O10Rb2SSe2 [P2_12_12] was studied in ML-r²SCAN, where its shear modulus of elasticity equals 8.2 GPa.

R-3m RbTbSe2(10-11) on P-3m1 Pr2O2S(01-11) was studied in ML-r2SCAN+rVV10 with HSE06 band edges (remark: 4f levels left out), where its valence band offset of RbTbSe2 with respect to Pr2O2S equals 0.83 eV.

crystalline Nb3Mo on top of ZrO2 was studied in ML-r²SCAN (remark: a learned potential made the glass), where its W_sep (unrelaxed) equals 3.17 J/m².

Within ML-r2SCAN with HSE06 band edges, a substitutional C impurity at the As site in As2Ge [P2_1/c] (optimal growth conditions for forming the defect) (remark: further charges may be stable) is found to have a defect formation enthalpy with the Fermi energy at midgap of 2.44 eV.